Cu10SnGeTe3S6 sample notes — ML-estimated thermal conductivity should be 0.93 W/(m K). The room-temperature ML-estimated hardness in Ti3Si0.3Ge0.7C2 is 7.9 GPa.